Learned estimates of DFT results for real and hypothetical materials

With ML-r2SCAN meta-GGA, we obtain for CsCa₂(HPO₄)(H₂PO₄)₃·2H₂O (space group P1) an electronic dielectric constant of 2.38.
Calculations on Lu3ScMn2In2O13 (space group R-3m) with ML-HSE06 hybrid DFT yield an electronic dielectric constant of 5.07.
With ML-r2SCAN meta-GGA, we obtain for MgAg₂GeS₄ (space group P6₃/m) an ε_∞ (r2SCAN) of 5.55.
Calculations on PdSeF₆ (space group R3̄) with ML-HSE06 hybrid DFT yield an electronic dielectric constant of 3.22.
With ML-r2SCAN meta-GGA, we obtain for NaNbO3 (space group P2/c) an electronic dielectric constant of 3.72.
With ML-HSE06 hybrid DFT, we obtain for VHf₂Ba₃O₈ (space group R3̄) an electronic dielectric constant of 4.21.
Calculations on RbPbLaF6 (space group Imm2) with ML-HSE06 hybrid DFT yield an electronic dielectric constant of 2.54.
Calculations on ordered Ba₀.₂₅Ca₀.₇₅O (space group Pm3̄m) with ML-PBE0 yield an electronic dielectric constant of 3.49.
With ML-HSEsol, we obtain for Ag₇LiSe₄ (space group C2) an electronic dielectric constant of 9.0.
Calculations on As₂O₅ (space group P1̄) with ML-r²SCAN+U yield an electronic dielectric constant of 3.49.
With ML-r2SCAN meta-GGA, we obtain for SnTiZrPbO₆ (space group P2₁) an electronic dielectric constant of 6.05.
Calculations on BiLaO₃ (space group Pm3̄m) with ML-r2SCAN meta-GGA yield an ε_∞ (r2SCAN) of 5.62.